{"formula": "CdGeAs2 (101) (I-42d) covered by PdAs2 (100) (Pa-3)", "xc": "ML-r²SCAN+rVV10 with HSE06 band edges", "remark": "this method failed a lab check", "Schottky barrier height for electrons [eV]": 0.27}
{"formula": "Ti2CrTc", "sg": "P-421m", "xc": "ML-r2SCAN", "estimated VBM–CBM gap [eV]": 0.00}
{"formula": "intermetallic NiRh3Pd4", "sg": "Pm, #6", "xc": "ML-r2SCAN", "ωp [eV]": 4.66}
{"formula": "bilayer NbPdTe5", "xc": "ML-r²SCAN+rVV10", "remark": "this method failed a lab check", "separation energy per unit area [J m⁻²]": 0.357}
{"formula": "InGaSeS", "sg": "P3m1, #156", "xc": "ML-HSE06", "estimated VBM–CBM gap [eV]": 1.54}
{"formula": "Sc2Ag2SeS3", "sg": "Cm, #8", "xc": "ML-r2SCAN", "estimated VBM–CBM gap [eV]": 1.09}
{"formula": "Fe (110)/single-layer α-In2Se3 (octahedral In down)", "xc": "ML-r²SCAN+rVV10", "unrelaxed W_sep [J m⁻²]": 3.93}
{"formula": "Mg0.1875Zn0.8125Te/Ga0.6875Al0.3125Sb on Hg0.0625Cd0.9375Se(110)", "xc": "ML-HSE06 + SOC", "remark": "this method failed a lab check", "valence band lineup (first layer measured from the second layer) [eV]": -0.83}
{"formula": "BiTi8O7", "sg": "Cmmm", "case": "(110) surface", "xc": "ML-r2SCAN", "r2SCAN-calculated adsorption energy E_ads for CO [eV]": -2.08}
{"formula": "intermetallic Sr6Ag2Au", "sg": "P21/c, #14", "case": "V_{Sr}[0] center, Sr-rich limit", "xc": "ML-r2SCAN", "formation enthalpy [eV]": 1.11}
{"formula": "AuBe2BO4", "sg": "Pmn21, #31", "case": "Ba_{Au} center", "xc": "an ML model of the study of a defect (r²SCAN, against HSE06's band edges)", "remark": "further charges may be stable", "ΔEf of the defect at midgap under optimal growth conditions for its formation [eV]": 5.43}
{"formula": "Ni2NbO5", "sg": "P1", "xc": "ML-HSE06", "high-frequency dielectric constant": 5.96}